Machine-learning estimates, not calculations

Compound & Functional & Remark & Work of separation [J/m²] \\
\hline
trigonal Co$_{2}$AlSi$_{2}$(11$\bar{2}$0) on top of cubic RuGe(100) & ML-estimated r2SCAN+rVV10 & this method failed a lab check: work of separation & 3.02 \\
tetragonal CoPt(001) on top of tetragonal HfSiS(001) & ML-estimated r2SCAN+rVV10 & - & 2.09 \\
cubic NiAl(110) on top of cubic Nb$_{3}$Ge(110) & ML-estimated r2SCAN+rVV10 & - & 3.89 \\
monoclinic ZnSiO$_{3}$(100) on top of orthorhombic MgB$_{4}$(001) & ML-estimated r2SCAN+rVV10 & - & 2.45 \\
cubic ZrRu(110) on top of TiO$_{2}$(110) (P4$_{2}$/mnm) & ML-estimated r2SCAN+rVV10 & this method failed a lab check: work of separation & 2.72 \\
P-3m1 Ta2C(10-10) on C2/c Pd5B2(201) & ML-estimated r2SCAN+rVV10 & - & 4.68 \\
orthorhombic CoGe$_{2}$(110) on top of hexagonal Ho(0001) & ML-estimated r2SCAN+rVV10 & - & 3.61 \\
rhombohedral Bi$_{3}$Se$_{4}$(0001) on top of rhombohedral NiS(11$\bar{2}$0) & ML-estimated r2SCAN+rVV10 & - & 0.5 \\
orthorhombic Cu$_{2}$GeTe$_{3}$(010) on top of monoclinic HfS$_{3}$(001) & ML-estimated r2SCAN+rVV10 & this method failed a lab check: work of separation & 0.24 \\
cubic FeNi$_{3}$(111) on top of tetragonal Ba$_{2}$CaWO$_{6}$(110) & ML-estimated r2SCAN+rVV10 & this method failed a lab check: work of separation & 1.34 \\
cubic ThGe(100) on top of cubic ZrMo$_{2}$(110) & ML-estimated r2SCAN+rVV10 & - & 2.98 \\
tetragonal ZrH$_{2}$(101) on top of cubic ScPd$_{3}$(100) & ML-estimated r2SCAN+rVV10 & - & 2.91 \\